Pt1 Si1 U1 (space group C2/m)
functional: ML-r²SCAN
plasma frequency: 1.57 eV

Bi2 Cr2 Cu12 O20 V3 (space group P1)
functional: ML-r2SCAN+U
K_0: 77 GPa

Hg1 Se4 Sn1 Tl2 (space group I-42m), (001) slab
functional: ML-r2SCAN+rVV10
VBM depth below vacuum: 4.93 eV

Ba2Li2S3 (space group C2/m)
functional: ML-r²SCAN
remark: without LO-TO splitting
highest-frequency Γ mode without LO–TO splitting: 394 1/cm